Compound  Space group  System  Method  Remark  Result
PaIBr6  C2/m, no. 12  -  ML-r2SCAN and r2SCAN+rVV10  -  high-frequency dielectric constant ε∞ 4.12
Ni2In3 in contact with Ge(110)  -  -  ML-r2SCAN with HSE06 band edges  this method failed a lab check  n-type Schottky barrier height 0.61 eV
InAlMoO6  Pbcn  (001) surface, from the bulk band edges  ML-HSE06  -  ionization potential (IP) 8.68 eV
RbH2ICl8  P-1, no. 2  -  ML-r2SCAN and r2SCAN+rVV10  -  εs 7.4
TiN(100)/1L-WSe2  -  -  ML-r2SCAN+rVV10  -  unrelaxed work of separation W_sep 0.64 J/m^2
a-BS0.91N0.39 on a Si substrate  -  -  ML-r2SCAN with hybrid band edges  a learned potential made the glass; this method failed a lab check  ΔEc (insulator minus the semiconductor) 2.16 eV
Ti2AlC(0001)/Bi2S3(100) contact  -  -  ML-r2SCAN+rVV10 with HSE06 band edges  this method failed a lab check  n-type Schottky barrier height 0.23 eV
Na2Mo3S4  Ima2, no. 46  -  ML-r2SCAN+rVV10  -  CBM effective mass 1.44 m_0
(103)-oriented NaIn5Te8 surface  P-42m, no. 111  from the bulk band edges  ML-HSE06  -  ionization potential (IP) 5.76 eV
La4Zn3O10  Cmce, no. 64  neutral vacant lanthanum site, μ_La at the La-rich limit  ML-r2SCAN+U  -  energy of formation 11.25 eV
Pa2CdC  P63/mmc, no. 194  neutral vacant carbon site, μ_C at the C-rich limit  ML-r2SCAN  -  energy of formation 2.25 eV
BeF2(10-11) deposited on cubic CdS(110)  -  -  ML-r2SCAN+rVV10 with HSE06 band edges  -  Ev(film) - Ev(substrate) -5.09 eV